Neural-network predictions for materials that may not exist (not simulated directly).

ML-HSE06 hybrid DFT predicts that AgCdAlTe3 in C2221 has an estimated band gap of 1.8 eV.